Task: estimate the ML-r2SCAN+rVV10 result for Sn(NH2)2Cl2 in C2/m (at 300 K).
Answer: isotopically pure lattice thermal conductivity 4.4 W/(m K)

Q: What does ML-r2SCAN give for NiAuF5 in No. 2 (T = 300 K)?
A: The isotopically pure lattice thermal conductivity is 2.98 W/(m K).

Task: estimate the ML-r2SCAN result for Bi2Al4O9 in No. 63 (temperature: 300).
Answer: mean lattice thermal conductivity with one isotope of each element at 300 K by the Boltzmann equation in r2SCAN 7.1 W/(m K)

Task: estimate the ML-r2SCAN+rVV10 result for Tl3Lu2AlCl18 in P21212.
Answer: mean lattice thermal conductivity with one isotope of each element at 300 K by the Boltzmann equation in r2SCAN 0.38 W/(m K)

Q: What does ML-r2SCAN+rVV10 give for CoAlCrBSe6 in No. 1 (T = 300 K)?
A: The isotopically pure lattice thermal conductivity is 10.0 W/(m K).

Task: estimate the ML-r2SCAN+rVV10 result for CoCu7P16 in No. 4 (temperature: 300).
Answer: mean lattice thermal conductivity with one isotope of each element at 300 K by the Boltzmann equation in r2SCAN 2.09 W/(m K)

Q: What does ML-r2SCAN+rVV10 give for BaRaSbF in No. 129 (T = 300 K)?
A: The isotopically pure lattice thermal conductivity is 2.04 W/(m K).

Q: What does ML-r2SCAN+U give for Ba2CaCuMn2F14 in C2/c (at 300 K)?
A: The isotopically pure lattice thermal conductivity is 1.20 W/(m K).

Q: What does ML-r2SCAN give for SrCaLaHoTa2O10 in No. 7?
A: The mean lattice thermal conductivity with one isotope of each element at 300 K by the Boltzmann equation in r2SCAN is 1.95 W/(m K).

Q: What does ML-r2SCAN give for MgInRhO4 in No. 74 (T = 300 K)?
A: The isotopically pure lattice thermal conductivity is 29.3 W/(m K).

Task: estimate the ML-r2SCAN result for Sc16Se7S16O in No. 12.
Answer: mean lattice thermal conductivity with one isotope of each element at 300 K by the Boltzmann equation in r2SCAN 3.01 W/(m K)

Q: What does ML-r2SCAN give for SrPbGa4O8 in R3c (at 300 K)?
A: The isotopically pure lattice thermal conductivity is 1.15 W/(m K).

Q: What does ML-r2SCAN give for AuBiF6 in No. 5 (T = 300 K)?
A: The isotopically pure lattice thermal conductivity is 0.93 W/(m K).

Q: What does ML-r2SCAN+rVV10 give for CdBeTe2 in No. 115 (T = 300 K)?
A: The isotopically pure lattice thermal conductivity is 8.5 W/(m K).

Q: What does ML-r2SCAN give for C12H14N2O5 in No. 2 (T = 300 K)?
A: The isotopically pure lattice thermal conductivity is 1.60 W/(m K).

Task: estimate the ML-r2SCAN result for Ba4Tc2TeO12 in No. 139 (T = 300 K).
Answer: isotopically pure lattice thermal conductivity 2.72 W/(m K)

Q: What does ML-r2SCAN give for CaPaO2N in No. 140 (T = 300 K)?
A: The isotopically pure lattice thermal conductivity is 5.8 W/(m K).

Task: estimate the ML-r2SCAN result for In3Na2LiAsP17 in No. 1.
Answer: mean lattice thermal conductivity with one isotope of each element at 300 K by the Boltzmann equation in r2SCAN 0.84 W/(m K)

Task: estimate the ML-r2SCAN+rVV10 result for ordered SnSe0.125S0.875 in No. 146 (T = 300 K).
Answer: isotopically pure lattice thermal conductivity 1.49 W/(m K)

Task: estimate the ML-r2SCAN result for DyTaO4 in No. 123.
Answer: mean lattice thermal conductivity with one isotope of each element at 300 K by the Boltzmann equation in r2SCAN 9.6 W/(m K)

Task: estimate the ML-r2SCAN result for Cs2Mg3As2O9 in No. 166.
Answer: mean lattice thermal conductivity with one isotope of each element at 300 K by the Boltzmann equation in r2SCAN 3.20 W/(m K)

Q: What does ML-r2SCAN give for CdV2O6 in Pnma (at 300 K)?
A: The isotopically pure lattice thermal conductivity is 3.3 W/(m K).

Task: estimate the ML-r2SCAN result for TTCP (Ca4O(PO4)2) (T = 300 K).
Answer: isotopically pure lattice thermal conductivity 1.40 W/(m K)

Q: What does ML-r2SCAN give for Mg3YP3 in P213 (at 300 K)?
A: The isotopically pure lattice thermal conductivity is 2.42 W/(m K).

Task: estimate the ML-r2SCAN result for BaCa2Se3 in No. 164.
Answer: mean lattice thermal conductivity with one isotope of each element at 300 K by the Boltzmann equation in r2SCAN 4.9 W/(m K)

Task: estimate the ML-r2SCAN+U result for Hf3Ti2Cr10O25 in P-1 (at 300 K).
Answer: isotopically pure lattice thermal conductivity 10.4 W/(m K)

Q: What does ML-r2SCAN+rVV10 give for InGeS3 in No. 148 (temperature: 300)?
A: The mean lattice thermal conductivity with one isotope of each element at 300 K by the Boltzmann equation in r2SCAN is 5.6 W/(m K).

Task: estimate the ML-r2SCAN result for C8H12N2O6 in No. 4 (temperature: 300).
Answer: mean lattice thermal conductivity with one isotope of each element at 300 K by the Boltzmann equation in r2SCAN 1.63 W/(m K)

Q: What does ML-r2SCAN+rVV10 give for SmHo3S6 in P21/m?
A: The mean lattice thermal conductivity with one isotope of each element at 300 K by the Boltzmann equation in r2SCAN is 3.7 W/(m K).

Q: What does ML-r2SCAN give for ordered Cs0.4K0.6H in No. 40 (T = 300 K)?
A: The isotopically pure lattice thermal conductivity is 1.09 W/(m K).

Q: What does ML-r2SCAN+rVV10 give for Ga6W8Mg3Te5Sb6S17 in No. 143 (temperature: 300)?
A: The mean lattice thermal conductivity with one isotope of each element at 300 K by the Boltzmann equation in r2SCAN is 14.6 W/(m K).

Q: What does ML-r2SCAN+rVV10 give for RbAl4Cd8In3Se16 in No. 82?
A: The mean lattice thermal conductivity with one isotope of each element at 300 K by the Boltzmann equation in r2SCAN is 0.55 W/(m K).